According to ML-r2SCAN+rVV10, N-ended tungsten carbide-structured TaN(0001) covered by Pt(111) (remark: this method failed a lab check) has a W_sep of 2.61 J m⁻².
According to ML-r2SCAN+rVV10, Sn-ended Ti2SnC(0001) covered by Rh(111) (remark: this method failed a lab check) has a W_sep of 3.71 J m⁻².